- BiMg2VO6 (space group Pnma, orthorhombic): ML-r²SCAN shifted to the HSE06 gap+SOC maximum theoretical PV efficiency for a 0.5-micrometer-thick absorber (direct absorption only) 0.0 %
- C10H8N2OS2 (space group P-1): ML-r²SCAN+rVV10 shifted to the HSE06 gap maximum theoretical PV efficiency for a 0.5-micrometer-thick absorber (direct absorption only) 2.5 %
- PbReO4I (space group Pmn21, orthorhombic): ML-r²SCAN shifted to the HSE06 gap+SOC maximum theoretical PV efficiency for a 0.5-micrometer-thick absorber (direct absorption only) 8.0 %
- C10H10AgClN4O4Te (space group P21212, orthorhombic): ML-r²SCAN+rVV10 shifted to the HSE06 gap maximum theoretical PV efficiency for a 0.5-micrometer-thick absorber (direct absorption only) 0.3 %
- Ac2Si2O7 (space group P21): ML-r²SCAN shifted to the HSE06 gap maximum theoretical PV efficiency for a 0.5-micrometer-thick absorber (direct absorption only) 0.0 %
- VH2Cr3O10 (space group P21/c): ML-r²SCAN+U shifted to the HSE06 gap maximum theoretical PV efficiency for a 0.5-micrometer-thick absorber (direct absorption only) 15.5 %
- P15H17C4S3O5 (space group P-1, triclinic): ML-r²SCAN+rVV10 shifted to the HSE06 gap maximum theoretical PV efficiency for a 0.5-micrometer-thick absorber (direct absorption only) 0.5 %
- Sr2Ca2GaTeN3 (space group Pbca, orthorhombic): ML-r²SCAN shifted to the HSE06 gap maximum theoretical PV efficiency for a 0.5-micrometer-thick absorber (direct absorption only) 7.5 %
- Mn2FeSeO6 (space group P21, monoclinic): ML-r²SCAN+U shifted to the HSE06 gap maximum theoretical PV efficiency for a 0.5-micrometer-thick absorber (direct absorption only) 9.8 %
- Pb2CeMnO6 (space group C2/m, monoclinic): ML-r²SCAN+U shifted to the HSE06 gap maximum theoretical PV efficiency for a 0.5-micrometer-thick absorber (direct absorption only) 7.0 %
- Hg2TiSe4 (space group Pnma, orthorhombic): ML-r²SCAN+rVV10 shifted to the HSE06 gap maximum theoretical PV efficiency for a 0.5-micrometer-thick absorber (direct absorption only) 21.3 %
- Ba2Li3Ca2U2Tl3S12 (space group C2/m): ML-r²SCAN+rVV10 shifted to the HSE06 gap maximum theoretical PV efficiency for a 0.5-micrometer-thick absorber (direct absorption only) 7.3 %